Estimated by a model fitted to DFT

1. NbB(010) [Cmcm] grown on Mo₃Al₂C(110) [P4₁32]: ML-r2SCAN+rVV10 work of interfacial separation 4.61 J m⁻²
2. ZrSiO₄(110) [I4₁/amd] grown on Na₄OI₂(001) [I4/mmm]: ML-r2SCAN+rVV10 work of interfacial separation 0.37 J m⁻²
3. HoS(100) [Fm3̄m] grown on NbC(100) [Fm3̄m]: ML-r2SCAN+rVV10 work of interfacial separation 1.47 J m⁻²
4. Im-3m Mo(110) on Pm-3m PrHg(100): ML-r2SCAN+rVV10 work of interfacial separation 3.15 J m⁻²
5. NbTe₄(110) [P4/mcc] grown on Bi(011̄2) [R3̄m]: ML-r2SCAN+rVV10 work of interfacial separation 0.34 J m⁻²
6. MgF₂(100) [P4₂/mnm] grown on AgCoO₂(0001) [P6₃/mmc]: ML-r2SCAN+rVV10 work of interfacial separation 0.28 J m⁻²
7. Ga₂Se₃(010) [Cc] grown on TiNb₃O₆(101̄1) [R3̄]: ML-r2SCAN+rVV10 work of interfacial separation 0.96 J m⁻²
8. TmN(100) [Fm3̄m] grown on MgTe₂(110) [Pa3̄]: ML-r2SCAN+rVV10 work of interfacial separation 0.76 J m⁻²
9. Pm-3n W(110) on Fm-3m K2SnCl6(110): ML-r2SCAN+rVV10 (remark: this method failed a lab check: work of separation) work of interfacial separation 1.47 J m⁻²
10. NiSi(001) [Pnma] grown on Ni(100) [Fm3̄m]: ML-r2SCAN+rVV10 work of interfacial separation 4.16 J m⁻²
11. CuPN₂(101) [I4̄2d] grown on Te₂SO₇(010) [Pmn2₁]: ML-r2SCAN+rVV10 work of interfacial separation 0.85 J m⁻²
12. Fm-3m InTe(100) on P63/mmc Ti(0001): ML-r2SCAN+rVV10 work of interfacial separation 2.26 J m⁻²
13. Pm-3m BaMoO3(100) on P4/mmm MnIr(101): ML-r2SCAN+rVV10 work of interfacial separation 2.68 J m⁻²
14. CoS₂(100) [Pa3̄] grown on InN(101̄0) [P6₃mc]: ML-r2SCAN+rVV10 (remark: this method failed a lab check: work of separation) work of interfacial separation 1.17 J m⁻²
15. FeNi₃(100) [Pm3̄m] grown on Cr₂AlC(0001) [P6₃/mmc]: ML-r2SCAN+rVV10 work of interfacial separation 6.12 J m⁻²
16. TaC(100) [Fm3̄m] grown on BeO(112̄0) [P6₃mc]: ML-r2SCAN+rVV10 (remark: this method failed a lab check: work of separation) work of interfacial separation 2.32 J m⁻²